Estimates, from a fitted model

Table. ML-estimated Debye temperature [kelvin].
orthorhombic TaErGeO6 (No. 60) | 466
KAlW2O8 | 315
Ca4Mn0.0284Ag0.9196Au | 195
As0.8Pt0.2Te2 | 180
Lu0.46Sc0.54MnSi | 397
LaFeAsO0.89F0.11 | 314
orthorhombic As3EuN5 (No. 63) | 370
SnAg2MgS2O2 | 228
LaAl13 | 439
Pd6.8Ni1.2Sn | 278
AgCu5P | 275
SbRu2 | 301
Fe3Si0.6Sb0.4 | 393
Si7Ir3 | 428
BaY2B2CuO8 | 431
Fe2.64Ga0.36O4 | 539
Al2SiS4 | 374
Zr0.88Ni2Sn2.12 | 310
Bi6Tc4Ga2Ca5P6 | 223
Sc0.6Ta0.4Co2 | 377
LiBr0.5I0.5 | 213
Al2(MnSi)3 | 579
rubidium manganese trichloride (RbMnCl3) | 216
Zr2Si9B36C | 940